Every entry in this file is a machine-learned estimate of what the listed functional would return, not a calculated or measured result. Some random noise has been added.

The ML-r2SCAN work of separation for YVO4(100) (zircon structure) covered first with 1 ML of B and then with Au(111) (remark: not checked against measurements) is 0.9 J/m2.
Here the work of separation for Cd(0001)/TiO2-ended BaTiO3(001) (cubic perovskite structure) with 11.6 atoms of H per square nanometre between film and substrate (remark: this method failed a lab check: a work of adhesion's change between two substrates) is given by ML-r2SCAN+rVV10 as 0.5 J/m2.
Density functional theory with ML-r2SCAN puts the interfacial work of separation for a layer of Ag(111) on a substrate of OsB2(210) (ruthenium diboride structure) with a sheet density of 3.8e14 P atoms per cm² sandwiched between them (remark: not checked against measurements) at about 0.7 J/m2.
Using ML-r2SCAN, we find that the relaxed work of separation for W2C(111) (ζ-Fe2N structure) covered first with 4.8 atoms of O per square nanometre and then with Sb(0001) (remark: not checked against measurements) is 0.1 J/m².
Turning to the Ga(010)/WSi-ended W5Si3-type W5Si3(110) junction incorporating S impurities at 7.0e14 cm⁻² (remark: not checked against measurements), the ML-r2SCAN relaxed interfacial work of separation amounts to about 0.9 J/m².
The ML-r2SCAN+rVV10 prediction for the relaxed work of separation of the Mo(110)-on-PtSi(111) (MnP structure) interface carrying an amount of Cl equivalent to 0.67 ML (remark: this method has passed no lab check, and failed one on pairs that react) is about 0.2 J/m2.
